Calculated results with some random noise added

compound & symmetry & case & functional & remark & result \\
\hline
hafnon (hafnium silicate) & - & Al–N defect pair (Al_Si–N_O) & approximate HSE06 hybrid DFT & Al_Si–N_O(+6) has rearranged away from the named sites; Al_Si–N_O(+6) may not be converged; N_O(+5) may not be converged; the host may rearrange around N_O(+5) & binding energy (positive if they attract) (Al_Si(+1) + N_O(+5) → Al_Si–N_O(+6)) 4.94 eV \\
zinc-blende SiGe & F-43m, no. 216 & C–H defect pair (C_Si–H_i), alloy in an ordered configuration & approximate HSE06 hybrid DFT & C_Si–H_i(-1) can rearrange into a lower defect; C_Si–H_i can rearrange into a lower defect; C_Si(0) can rearrange into a lower defect & binding energy (positive if they attract) (Fermi level at the conduction band's bottom) 0.95 eV \\
monoclinic HZO & Pc, no. 7 & Ga–Ti defect pair (Ga_Hf–Ti_Hf), alloy in an ordered configuration & approximate HSE06 hybrid DFT & - & binding energy (positive if they attract) (Ga_Hf(-1) + Ti_Hf(-2) → Ga_Hf–Ti_Hf(-3)) -0.09 eV \\
silicon & - & B–S defect pair (B_Si–S_Si) & approximate HSE06 hybrid DFT & - & binding energy (positive if they attract) (B_Si(-1) + S_Si(+1) → B_Si–S_Si(0)) 0.6 eV \\
zinc-blende GaAs & F-43m & Ga on As's site next to S on As's site & approximate HSE06 hybrid DFT & - & binding energy (positive if they attract) (Fermi level at the valence band's top) 0.04 eV \\
CaF2 & Fm-3m & vacancy of Ca next to interstitial F & approximate HSE06 hybrid DFT & the host may rearrange around v_Ca(0) & binding energy (positive if they attract) (v_Ca(0) + F_i(0) → v_Ca–F_i(0)) 0.91 eV \\
beta-Ga2O3 & C2/m & N on O's site next to interstitial Ga & approximate HSE06 hybrid DFT & - & binding energy (positive if they attract) (Fermi level at mid-gap) 2.15 eV \\
gallium nitride & - & Sn–F defect pair (Sn_Ga–F_i) & approximate HSE06 hybrid DFT & F_i can rearrange into a lower defect & binding energy (positive if they attract) (Sn_Ga(+1) + F_i(0) → Sn_Ga–F_i(+1)) 0.19 eV \\
germanium & - & P–vacancy defect pair (P_Ge–V_Ge) & approximate HSE06 hybrid DFT & - & binding energy (positive if they attract) (P_Ge(+1) + v_Ge(-1) → P_Ge–v_Ge(0)) 0.91 eV \\
h-boron nitride & P63/mmc, no. 194 & Al–vacancy defect pair (Al_B–V_B) & approximate HSE06 hybrid DFT & Al_B–v_B(-3) has rearranged away from the named sites; Al_B–v_B(-3) may not be converged; some electrons of Al_B(-2) may be the host's own; v_B(-3) may not be converged; v_B can rearrange into a lower defect & binding energy (positive if they attract) (Fermi level at the conduction band's bottom) 1.12 eV \\
baddeleyite-type hafnium oxide & - & Ba–La defect pair (Ba_Hf–La_Hf) & approximate HSE06 hybrid DFT & the host may rearrange around Ba_Hf–La_Hf(-1); the host may rearrange around Ba_Hf(0) & binding energy (positive if they attract) (Ba_Hf(0) + La_Hf(-1) → Ba_Hf–La_Hf(-1)) 0.64 eV \\
alpha-alumina & R-3c, no. 167 & Ga–La defect pair (Ga_Al–La_Al) & approximate HSE06 hybrid DFT & - & binding energy (positive if they attract) (Ga_Al(0) + La_Al(+1) → Ga_Al–La_Al(+1)) 0.3 eV \\
aluminum nitride & - & Mg–Zr defect pair (Mg_Al–Zr_Al) & approximate HSE06 hybrid DFT & - & binding energy (positive if they attract) (Fermi level at mid-gap) 0.38 eV \\
4H-silicon carbide & - & C–H defect pair (C_i–H_i) & approximate HSE06 hybrid DFT & - & binding energy (positive if they attract) (C_i(+1) + H_i(-1) → C_i–H_i(0)) 3.11 eV \\
cubic boron arsenide & F-43m, no. 216 & As–Be defect pair (As_B–Be_B) & approximate HSE06 hybrid DFT & - & binding energy (positive if they attract) (between neutral defects) 2.23 eV \\
tungstenite (tungsten disulfide) & P63/mmc, no. 194 & N–O defect pair (N_S–O_S) & approximate HSE06 hybrid DFT & - & binding energy (positive if they attract) (N_S(-1) + O_S(0) → N_S–O_S(-1)) 0.05 eV \\
orthorhombic disilicon dinitride oxide & Cmc21, no. 36 & vacancy–vacancy defect pair (V_O–V_Si) & approximate HSE06 hybrid DFT & v_Si can rearrange into a lower defect & binding energy (positive if they attract) (v_O(0) + v_Si(0) → v_O–v_Si(0)) 3.06 eV \\
cubic diamond (carbon) & - & Ge–C defect pair (Ge_C–C_i) & approximate HSE06 hybrid DFT & - & binding energy (positive if they attract) (Ge_C(0) + C_i(-1) → Ge_C–C_i(-1)) 2.74 eV \\
α-quartz silica & P3221, no. 154 & B–F defect pair (B_Si–F_O) & approximate HSE06 hybrid DFT & - & binding energy (positive if they attract) (B_Si(-1) + F_O(+1) → B_Si–F_O(0)) 3.13 eV \\
monoclinic zirconia & - & Sc–vacancy defect pair (Sc_Zr–V_O) & approximate HSE06 hybrid DFT & - & binding energy (positive if they attract) (Sc_Zr(-1) + v_O(+2) → Sc_Zr–v_O(+1)) 0.85 eV \\
cubic indium oxide & - & Mo–Sn defect pair (Mo_In–Sn_In) & approximate HSE06 hybrid DFT & - & binding energy (positive if they attract) (between neutral defects) -0.03 eV \\
cubic scandium oxide & Ia-3, no. 206 & Si–vacancy defect pair (Si_Sc–V_Sc) & approximate HSE06 hybrid DFT & - & binding energy (positive if they attract) (between neutral defects) 4.97 eV \\
monoclinic IGZO & P2/m, no. 10 & Hf–vacancy defect pair (Hf_In–V_Zn), alloy in an ordered configuration & approximate HSE06 hybrid DFT & the host may rearrange around Hf_In–v_Zn(+2); a lower state of Hf_In–v_Zn(+2) may be missing; the host may rearrange around v_Zn(+1); a lower state of v_Zn(+1) may be missing & binding energy (positive if they attract) (Hf_In(+1) + v_Zn(+1) → Hf_In–v_Zn(+2)) -0.8 eV \\
cubic yttrium oxide & - & Ge–Zr defect pair (Ge_Y–Zr_Y) & approximate HSE06 hybrid DFT & some electrons of Ge_Y(-2) may be the host's own & binding energy (positive if they attract) (Ge_Y(-2) + Zr_Y(0) → Ge_Y–Zr_Y(-2)) 0.59 eV \\
gallium phosphide & - & Mg–H defect pair (Mg_Ga–H_i) & approximate HSE06 hybrid DFT & - & binding energy (positive if they attract) (Fermi level at mid-gap) 1 eV \\
α-SnO & P4/nmm & In on Sn's site next to a vacancy of Sn & approximate HSE06 hybrid DFT & - & binding energy (positive if they attract) (In_Sn(-1) + v_Sn(-2) → In_Sn–v_Sn(-3)) -0.48 eV \\
zircon (ZrSiO4) & - & Al–Y defect pair (Al_Si–Y_Zr) & approximate HSE06 hybrid DFT & - & binding energy (positive if they attract) (between neutral defects) -0.22 eV \\
beta-silicon nitride & - & C–O defect pair (C_Si–O_N) & approximate HSE06 hybrid DFT & the host may rearrange around O_N(0) & binding energy (positive if they attract) (between neutral defects) 2.84 eV \\
zinc oxide & - & S–Sn defect pair (S_O–Sn_Zn) & approximate HSE06 hybrid DFT & - & binding energy (positive if they attract) (Fermi level at the conduction band's bottom) -0.03 eV \\
rutile GeO2 & P42/mnm & As on Ge's site next to Si on Ge's site & approximate HSE06 hybrid DFT & - & binding energy (positive if they attract) (Fermi level at the valence band's top) -0.06 eV \\